Machine-learning estimates, not calculations

bixbyite In2O3 (space group Ia-3), C on In's site next to W on In's site
functional: ML-hybrid DFT (HSE06)
E$_{b}$ (Fermi level at the host's own trapped hole's level, > 0 is attractive): -0.11 eV

4H-CSi, pair made of a Si antisite on the C site and a Ta substitutional on C ($\mathrm{Si_{C}}$–$\mathrm{Ta_{C}}$)
functional: estimated hybrid DFT (HSE06)
E$_{b}$ ($\mathrm{Si_{C}}^{0}$ + $\mathrm{Ta_{C}}^{0}$ → ($\mathrm{Si_{C}}$–$\mathrm{Ta_{C}}$)$^{0}$, > 0 is attractive): 0.23 eV

zircon-type O$_{4}$SiZr, pair made of a B substitutional on Zr and Cr at an interstitial site ($\mathrm{B_{Zr}}$–$\mathrm{Cr_{i}}$)
functional: estimated hybrid DFT (HSE06)
E$_{b}$ (neutral pair from neutral constituents, > 0 is attractive): 5.76 eV

InGaZnO4 (space group P2/m), Fe on In's site next to Ge on In's site, an ordered alloy
functional: ML-estimated hybrid DFT (HSE06)
remark: shallow levels aren't counted
(+1/0) donor level above the valence band: 2.22 eV

diamond cubic Si (space group Fd$\bar{3}$m), pair made of Cu at an interstitial site and Na at an interstitial site ($\mathrm{Cu_{i}}$–$\mathrm{Na_{i}}$)
functional: ML-hybrid DFT (HSE06)
remark: shallow levels aren't counted
(+2/+1) double donor level above the valence band: 0.63 eV

zinc-blende Si$_{0.5}$Ge$_{0.5}$, pair made of a B substitutional on Si and a Sr substitutional on Ge ($\mathrm{B_{Si}}$–$\mathrm{Sr_{Ge}}$), an ordered alloy
functional: estimated hybrid DFT (HSE06)
E$_{b}$ ($\mathrm{B_{Si}}^{-1}$ + $\mathrm{Sr_{Ge}}^{0}$ → ($\mathrm{B_{Si}}$–$\mathrm{Sr_{Ge}}$)$^{-1}$, > 0 is attractive): 0.72 eV

rutile O$_{2}$Ti, pair made of F at an interstitial site and Fe at an interstitial site ($\mathrm{F_{i}}$–$\mathrm{Fe_{i}}$)
functional: ML-predicted hybrid DFT (HSE06)
remark: shallow levels aren't counted
(0/-1) acceptor level above the valence band: 3.17 eV

2H-MoS$_{2}$ (space group P6$_{3}$/mmc), pair made of an As substitutional on S and an Y substitutional on Mo ($\mathrm{As_{S}}$–$\mathrm{Y_{Mo}}$)
functional: ML-estimated hybrid DFT (HSE06)
remark: shallow levels aren't counted
(-1/-2) double acceptor level below the conduction band: 0.58 eV

sphalerite-type CdTe, pair made of an Y substitutional on Cd and a Zr substitutional on Cd ($\mathrm{Y_{Cd}}$–$\mathrm{Zr_{Cd}}$)
functional: surrogate hybrid DFT (HSE06)
remark: shallow levels aren't counted
(+3/+1) transition level below the conduction band: 0.38 eV

rhombohedral LaAlO3 (space group R-3c), Mn on Al's site next to Sb on Al's site
functional: ML-estimated hybrid DFT (HSE06)
E$_{b}$ ($\mathrm{Mn_{Al}}^{+1}$ + $\mathrm{Sb_{Al}}^{+2}$ → ($\mathrm{Mn_{Al}}$–$\mathrm{Sb_{Al}}$)$^{+3}$, > 0 is attractive): -0.11 eV

rutile O$_{2}$Sn (space group P4$_{2}$/mnm), pair made of a Ga substitutional on Sn and a Hf substitutional on Sn ($\mathrm{Ga_{Sn}}$–$\mathrm{Hf_{Sn}}$)
functional: surrogate hybrid DFT (HSE06)
remark: shallow levels aren't counted
(+1/0) donor level above the valence band: 0.38 eV

α-quartz SiO2 (space group P3221), Ga on Si's site next to Sn on Si's site
functional: surrogate hybrid DFT (HSE06)
remark: shallow levels aren't counted
(-1/-2) double acceptor level above the valence band: 7.29 eV

alpha-quartz GeO$_{2}$ (space group P3$_{1}$21), pair made of a W substitutional on Ge and a vacancy on the Ge sublattice ($\mathrm{W_{Ge}}$–$\mathrm{V_{Ge}}$)
functional: ML-predicted hybrid DFT (HSE06)
remark: shallow levels aren't counted
(+2/+1) double donor level below the conduction band: 3.54 eV

baddeleyite-type HfO$_{2}$, pair made of a B substitutional on Hf and Ni at an interstitial site ($\mathrm{B_{Hf}}$–$\mathrm{Ni_{i}}$)
functional: estimated hybrid DFT (HSE06)
E$_{b}$ ($\mathrm{B_{Hf}}^{-1}$ + $\mathrm{Ni_{i}}^{+2}$ → ($\mathrm{B_{Hf}}$–$\mathrm{Ni_{i}}$)$^{+1}$, > 0 is attractive): 2.14 eV

zinc-blende GaAs (space group F-43m), In on Ga's site next to P on Ga's site
functional: ML-hybrid DFT (HSE06)
E$_{b}$ (neutral pair from neutral constituents, > 0 is attractive): 0.15 eV

tetragonal O$_{3}$SrTi, pair made of a Na substitutional on Sr and a Zn substitutional on Sr ($\mathrm{Na_{Sr}}$–$\mathrm{Zn_{Sr}}$)
functional: surrogate hybrid DFT (HSE06)
E$_{b}$ ($\mathrm{Na_{Sr}}^{-1}$ + $\mathrm{Zn_{Sr}}^{+1}$ → ($\mathrm{Na_{Sr}}$–$\mathrm{Zn_{Sr}}$)$^{0}$, > 0 is attractive): 0.04 eV

A-type La$_{2}$O$_{3}$, pair made of a Sr substitutional on La and Be at an interstitial site ($\mathrm{Sr_{La}}$–$\mathrm{Be_{i}}$)
functional: surrogate hybrid DFT (HSE06)
E$_{b}$ (neutral pair from neutral constituents, > 0 is attractive): 2.98 eV

α-Al$_{2}$O$_{3}$, pair made of a Li substitutional on Al and Na at an interstitial site ($\mathrm{Li_{Al}}$–$\mathrm{Na_{i}}$)
functional: ML-hybrid DFT (HSE06)
remark: shallow levels aren't counted
(+1/0) donor level above the valence band: 0.88 eV

HfZrO4 (space group Pc), N on O's site next to interstitial Na, an ordered alloy
functional: surrogate hybrid DFT (HSE06)
remark: shallow levels aren't counted
(+6/+4) transition level above the valence band: 1.12 eV

HfSiO4 (space group I41/amd), Ta migration by the interstitial mechanism, zircon-type, charge +1
functional: estimated DFT (r2SCAN)
migration barrier: 0.72 eV

zinc-blende AlAs (space group F-43m), F on As's site next to Na on Al's site
functional: surrogate hybrid DFT (HSE06)
remark: shallow levels aren't counted
(+1/0) donor level above the valence band: 0.13 eV

β-Ga$_{2}$O$_{3}$ (space group C2/m), interstitial Nb diffusion, charge state +3
functional: surrogate DFT (r2SCAN)
migration barrier: 1.14 eV

zinc-blende GaP (space group F$\bar{4}$3m), pair made of a Mg substitutional on Ga and an O substitutional on P ($\mathrm{Mg_{Ga}}$–$\mathrm{O_{P}}$)
functional: ML-hybrid DFT (HSE06)
E$_{b}$ (neutral pair from neutral constituents, > 0 is attractive): 2.76 eV

CuAu-I ordered In$_{0.5}$Ga$_{0.5}$As (space group P$\bar{4}$m2), pair made of a B substitutional on Ga and K at an interstitial site ($\mathrm{B_{Ga}}$–$\mathrm{K_{i}}$), an ordered alloy
functional: estimated hybrid DFT (HSE06)
E$_{b}$ (neutral pair from neutral constituents, > 0 is attractive): -0.03 eV

zinc-blende InP (space group F$\bar{4}$3m), pair made of a Fe substitutional on In and H at an interstitial site ($\mathrm{Fe_{In}}$–$\mathrm{H_{i}}$)
functional: ML-hybrid DFT (HSE06)
remark: shallow levels aren't counted
(+1/0) donor level below the conduction band: 1.27 eV

wurtzite AlN (space group P63mc), Ge on Al's site next to Na on Al's site
functional: estimated hybrid DFT (HSE06)
remark: shallow levels aren't counted
(-1/-3) transition level above the valence band: 5.59 eV

alpha-GaN, pair made of a La substitutional on Ga and a Mg substitutional on Ga ($\mathrm{La_{Ga}}$–$\mathrm{Mg_{Ga}}$)
functional: estimated hybrid DFT (HSE06)
E$_{b}$ (Fermi level at the conduction band minimum, > 0 is attractive): 0.04 eV

sphalerite SeZn, pair made of a Ca substitutional on Zn and a Ta substitutional on Zn ($\mathrm{Ca_{Zn}}$–$\mathrm{Ta_{Zn}}$)
functional: surrogate hybrid DFT (HSE06)
E$_{b}$ (neutral pair from neutral constituents, > 0 is attractive): 0.1 eV

beta-N$_{4}$Si$_{3}$ (space group P6$_{3}$/m), pair made of a Sn substitutional on Si and a vacancy on the N sublattice ($\mathrm{Sn_{Si}}$–$\mathrm{V_{N}}$)
functional: surrogate hybrid DFT (HSE06)
E$_{b}$ ($\mathrm{Sn_{Si}}^{0}$ + $\mathrm{V_{N}}^{+3}$ → ($\mathrm{Sn_{Si}}$–$\mathrm{V_{N}}$)$^{+3}$, > 0 is attractive): 0.86 eV

cubic Y2O3 (space group Ia-3), S on O's site next to Se on O's site
functional: ML-estimated hybrid DFT (HSE06)
remark: shallow levels aren't counted
(+4/+2) transition level above the valence band: 1.15 eV

alpha-OSn (space group P4/nmm), pair made of a Mg substitutional on Sn and a Sr substitutional on Sn ($\mathrm{Mg_{Sn}}$–$\mathrm{Sr_{Sn}}$)
functional: surrogate hybrid DFT (HSE06)
E$_{b}$ (Fermi level at the conduction band minimum, > 0 is attractive): 0.04 eV

cubic Sc2O3 (space group No. 206), complex formed by Na at the Sc position and the Cr interstitial
functional: ML-predicted hybrid DFT (HSE06)
E$_{b}$ ($\mathrm{Na_{Sc}}^{-1}$ + $\mathrm{Cr_{i}}^{+3}$ → ($\mathrm{Na_{Sc}}$–$\mathrm{Cr_{i}}$)$^{+2}$, > 0 is attractive): 1.66 eV